README: all listed values are machine-learned estimates of what the stated method would give and should not be cited as calculations or measurements. Some random noise has been added.

With exchange and correlation described by surrogate HSE06, the pair binding energy (neutral charge states, negative if unbound) for the N_O substitutional defect in the first coordination shell of an extra Au atom between lattice sites in fluorite CeO2 is about 0.9 eV.
Going by surrogate HSE06, the neutral-state binding energy for the 1NN complex of substitutional F on the O site with the Zr interstitial in orthorhombic Si2N2O should be about 1.04 eV.
[surrogate r2SCAN] The work of separation after relaxation for B-ended aluminium diboride-type ZrB2(0001) covered first with Cl impurities at 1.2e15 cm⁻² and then with Al(111) (remark: not checked against measurements) is 0.21 J/m2.
Surrogate HSE06 predicts the association energy (energy released on pairing, with all species neutral) for ZrO2 (P21/c) containing S occupying one O site and substitutional Ti on the Zr site as nearest neighbours to be 1.2 eV.
